# Predictions of a model fitted to DFT for known or invented materials

Y2Rh4Zn2B in I4/mmm, No. 139 by ML-r²SCAN → interband part of Im ε(ω) at a photon energy of 1.5 eV 21.8
SrIrMg2Ga2 in Pmma by ML-r²SCAN → interband part of Im ε(ω) at a photon energy of 1.5 eV 17.9
Y2NiCu3Al2 in P-4m2, No. 115 by ML-r²SCAN → interband part of Im ε(ω) at a photon energy of 1.5 eV 16.6
Sr3Ni2Sn3 in Cmcm, No. 63 by ML-r²SCAN → interband part of Im ε(ω) at a photon energy of 1.5 eV 14.6
Nb3Ga4Ge6Sb2Mo3 in Fm-3m, No. 225 by ML-r²SCAN → interband part of Im ε(ω) at a photon energy of 1.5 eV 23.4
IrP in I4/m by ML-r²SCAN → interband part of Im ε(ω) at a photon energy of 1.5 eV 13.7
Fe3Sn2Al in P-3m1, No. 164 by ML-r²SCAN → interband part of Im ε(ω) at a photon energy of 1.5 eV 22.8
ScMg2SnC in P4/mmm, No. 123 by ML-r²SCAN → interband part of Im ε(ω) at a photon energy of 1.5 eV 12.5
YSc2Pd4Ga in R-3m, No. 166 by ML-r²SCAN → interband part of Im ε(ω) at a photon energy of 1.5 eV 16.1
La4Pd2Au2CO in Cm, No. 8 by ML-r²SCAN → interband part of Im ε(ω) at a photon energy of 1.5 eV 15.0
RuOs2IrB6 in P21/c by ML-r²SCAN → interband part of Im ε(ω) at a photon energy of 1.5 eV 16.1
Sc5PTe5 in C2/m, No. 12 by ML-r²SCAN+rVV10 → interband part of Im ε(ω) at a photon energy of 1.5 eV 5.18
Tl2Ni4SnTe11 in P-3m1, No. 164 by ML-r²SCAN+rVV10 → interband part of Im ε(ω) at a photon energy of 1.5 eV 24.2
VCoIrGa in F-43m by ML-r²SCAN → interband part of Im ε(ω) at a photon energy of 1.5 eV 20.4
Y4RuIn3 in Im-3m, No. 229 by ML-r²SCAN → interband part of Im ε(ω) at a photon energy of 1.5 eV 22.7
AgW2Te4 in P2/m, No. 10 by ML-r²SCAN+rVV10 → interband part of Im ε(ω) at a photon energy of 1.5 eV 7.7
Ag2ZnMn6 in I-43m by ML-r²SCAN → interband part of Im ε(ω) at a photon energy of 1.5 eV 23.6
Ca2AlSi4Ni5 in I4/mmm by ML-r²SCAN → interband part of Im ε(ω) at a photon energy of 1.5 eV 12.6
InCa2LaTe4 in P2/m by ML-r²SCAN+rVV10 → interband part of Im ε(ω) at a photon energy of 1.5 eV 1.46
SrLa8Zn3P12Rh11 in I-4m2, No. 119 by ML-r²SCAN → interband part of Im ε(ω) at a photon energy of 1.5 eV 18.1
Zr12Al3CuSi12 in R-3m by ML-r²SCAN → interband part of Im ε(ω) at a photon energy of 1.5 eV 24.7
Ta3InAuC2 in Pmm2, No. 25 by ML-r²SCAN → interband part of Im ε(ω) at a photon energy of 1.5 eV 25.2
SrY2Al12Ni5Pt7 in P31m, No. 157 by ML-r²SCAN → interband part of Im ε(ω) at a photon energy of 1.5 eV 18.8
Ca5Sn3P in P6_3/mcm, No. 193 by ML-r²SCAN → interband part of Im ε(ω) at a photon energy of 1.5 eV 11.5
Y3Rh2Sn3 in Cmcm by ML-r²SCAN → interband part of Im ε(ω) at a photon energy of 1.5 eV 17.8
Tm4Te3Se in Cmmm, No. 65 by ML-r²SCAN+rVV10 → interband part of Im ε(ω) at a photon energy of 1.5 eV 10.6
PtAgSn2 in R3, No. 146 by ML-r²SCAN → interband part of Im ε(ω) at a photon energy of 1.5 eV 40.1
La3Cu4In4 in Immm, No. 71 by ML-r²SCAN → interband part of Im ε(ω) at a photon energy of 1.5 eV 20.0
Ca2LaPd4Si4 in P4/mmm, No. 123 by ML-r²SCAN → interband part of Im ε(ω) at a photon energy of 1.5 eV 15.7
NiCuMg in I4mm, No. 107 by ML-r²SCAN → interband part of Im ε(ω) at a photon energy of 1.5 eV 16.2
Sr3Ag9Cu2 in Immm by ML-r²SCAN → interband part of Im ε(ω) at a photon energy of 1.5 eV 15.9
Sr2In5Pt3 in P-4m2, No. 115 by ML-r²SCAN → interband part of Im ε(ω) at a photon energy of 1.5 eV 21.4